{"formula": "LiS2Tm", "sg": "R-3m", "xc": "ML-DFT-r2SCAN", "total (electronic + ionic) dielectric constant": 18}